Machine-learning estimates, not calculations

anatase TiO2, first-neighbour pair formed by the H_i defect and Be on the Ti sublattice by estimated HSE06 => binding energy (positive if they attract) (Fermi level at the host's own trapped hole's level) 0.48 eV
wurtzite BeO, Ag_Be-P_O pair by ML-estimated HSE06 => binding energy with pair and constituents neutral 2.59 eV
diamond cubic Si, complex formed by a P substitutional and the vanadium interstitial by ML-predicted HSE => binding energy of the complex (neutral defects, positive means attraction) 0.51 eV
alpha-quartz SiO2, As_Si substitution next to an extra, interstitial Cu atom by estimated HSE06 => binding energy for As_Si(+1) + Cu_i(+1) → As_Si–Cu_i(+2) -1.22 eV
tetragonal rutile SnO2, Sc-on-Sn substitution with W substituting for Sn as its nearest neighbour by ML-estimated HSE06 => complex binding energy, Sc_Sn(-1) + W_Sn(+1) → Sc_Sn–W_Sn(0) 0.73 eV
monoclinic ZrO2, substitutional Ag on the Zr site with Nb occupying one Zr site as its nearest neighbour by surrogate HSE06 => fixed-charge binding energy (q = -2) 0.82 eV
bixbyite In2O3, single Mo atom replacing In immediately neighbouring one Cd atom in place of a host In atom by ML-estimated HSE06 => binding energy of the +1 complex 0.99 eV
4H-SiC, complex of As at a site normally held by C and the Mg_Si substitutional defect at nearest-neighbour separation by estimated HSE06 => binding energy (Fermi level at the valence band's top) 0.41 eV
alpha-quartz GeO2 (space group P3121), first-neighbour pair formed by interstitial Mn and the O vacancy by estimated HSE06 => binding energy for v_O(+2) + Mn_i(+2) → v_O–Mn_i(+4) -1.75 eV
theta-Al2O3 (space group C2/m), Fe_Al-Sc_Al complex by estimated HSE06 => fixed-charge binding energy for Fe_Al(-1) + Sc_Al(0) → Fe_Al–Sc_Al(-1) 0.16 eV
β-Ga2O3, single Mn interstitial and an extra Mn atom between lattice sites on neighbouring sites by ML-HSE06 => binding energy (Fermi level at the host's own trapped hole's level) -3.09 eV
hexagonal La2O3, interstitial Mn atom and the H interstitial side by side by surrogate HSE06 => binding energy with pair and constituents neutral 2.41 eV
crystalline InGaZnO4, with Ga and Zn ordered in rows, Sn on Ga's site next to Y on Ga's site by ML-estimated HSE06 => complex binding energy for total charge +1 0.03 eV
rock-salt MgO, Ni occupying one Mg site next to Ga at a site normally held by Mg by estimated HSE06 => pair binding energy at total charge +2 -0.37 eV
wurtzite ZnO (space group P63mc), lanthanum on the zinc site paired with substitutional lithium on the zinc sublattice by ML-estimated HSE06 => binding energy, neutral complex from neutral partners 3.04 eV
monoclinic HfO2, hafnium vacancy paired with an extra, interstitial copper atom by ML-predicted HSE06 => energy gain upon v_Hf(-4) + Cu_i(+2) → v_Hf–Cu_i(-2) 4.4 eV